Predictions of a model fitted to DFT for possibly hypothetical materials (not calculations)

Task: estimate the ML-r²SCAN+rVV10 with HSE06 band edges result for trigonal Sb2Te(0001)/cubic scandium oxide (110) (remark: this method failed a lab check).
Answer: electron injection barrier 3.00 eV

Q: What does ML-r²SCAN+rVV10 with HSE06 band edges give for orthorhombic Nb2B3(010)/orthorhombic strontium metatantalate (001) (remark: this method failed a lab check)?
A: The electron injection barrier is 0.59 eV.

Q: What does ML-r²SCAN+rVV10 with HSE06 band edges give for Im-3m Ta(110) on Pa-3 RuS2(100) (remark: this method failed a lab check)?
A: The electron injection barrier is 0.10 eV.

Q: What does ML-r²SCAN+rVV10 with HSE06 band edges give for cubic TiRu(110)/monoclinic Ba2Bi2O5(100) (remark: this method failed a lab check)?
A: The electron injection barrier is 0.58 eV.

Task: estimate the ML-r²SCAN+rVV10 with HSE06 band edges result for Fm-3m Co2MnSi(111) on F-43m ZnTe(111)B, fit 2 (remark: this method failed a lab check).
Answer: electron injection barrier 1.22 eV

Q: What does ML-r²SCAN+rVV10 with HSE06 band edges give for hexagonal carbon(0001)/tetragonal AlGaAs2(100) [zincblende (110)] (remark: this method failed a lab check)?
A: The electron injection barrier is 0.84 eV.

Task: estimate the ML-r²SCAN+rVV10 with HSE06 band edges result for cubic terbium arsenide (100)/trigonal silicon nitride (10-10) (remark: this method failed a lab check; 4f levels left out).
Answer: electron injection barrier 3.99 eV

Task: estimate the ML-r²SCAN+rVV10 with HSE06 band edges result for P-6m2 WN(10-10) on F-43m BAs(100) (remark: this method failed a lab check).
Answer: electron injection barrier 1.42 eV

Task: estimate the ML-r²SCAN+rVV10 with HSE06 band edges result for tetragonal tantalum phosphide (001)/4H silicon carbide (11-20) (remark: this method failed a lab check).
Answer: electron injection barrier 1.59 eV

Task: estimate the ML-r²SCAN+rVV10 with HSE06 band edges result for cubic copper disulfide (100)/cubic sodium iodide (110) (remark: this method failed a lab check).
Answer: electron injection barrier 3.32 eV

Q: What does ML-r²SCAN+rVV10 with HSE06 band edges give for tetragonal ruthenium dioxide (110)/cubic strontium oxide (100) (remark: this method failed a lab check)?
A: The electron injection barrier is 3.81 eV.

Task: estimate the ML-r²SCAN+rVV10 with HSE06 band edges result for P63/mmc Ti(10-11) on P21/m Bi2In4S9(001) (remark: this method failed a lab check).
Answer: electron injection barrier 0.31 eV

Q: What does ML-r²SCAN+rVV10 with HSE06 band edges give for cubic iron(110)/trigonal CaMg2As2(0001) (remark: this method failed a lab check)?
A: The electron injection barrier is 0.56 eV.

Task: estimate the ML-r²SCAN+rVV10 with HSE06 band edges result for orthorhombic Cu3Al(100)/monoclinic hafnium triselenide (001) (remark: this method failed a lab check).
Answer: electron injection barrier 0.16 eV

Task: estimate the ML-r²SCAN+rVV10 with HSE06 band edges result for cubic CoGa(110)/orthorhombic CaNb2O4(010) (remark: this method failed a lab check).
Answer: electron injection barrier 2.04 eV

Q: What does ML-r²SCAN+rVV10 with HSE06 band edges give for cubic holmium monotelluride (100)/cubic gallium arsenide (110), coincidence cell 4 (remark: this method failed a lab check; 4f levels left out)?
A: The electron injection barrier is 0.71 eV.